formula, symmetry, case, theory, result
Ca2GeO4, Pnma, "neutral O vacancy, O-rich", ML-r²SCAN, total moment difference (final − initial) 0.00 μ_B
Br2CLu2, P-3m1, -, ML-r2SCAN+rVV10, effective electron mass in the c direction 2.9 mₑ
O4TeZn, P21/c, -, ML-r2SCAN+U and HSE06, highest infrared-active longitudinal optical mode frequency 816 1/cm
ZnPtGa, P213, -, ML-r²SCAN, predicted band-gap energy (incl. SOC) 0.00 eV
C8H2I4S2, C2/c, -, ML-r2SCAN+SOC, conduction-electron spin splitting 0.0 meV
LaY3Hf4O12, P21, -, ML-r2SCAN+U shifted to the HSE06 gap, static electronic birefringence 0.103
ScNbO4, Cmcm, -, ML-r²SCAN, electron density-of-states effective mass 1.24 mₑ
Ca2FeIn, P4/mmm, -, ML-r²SCAN, L* value 80.5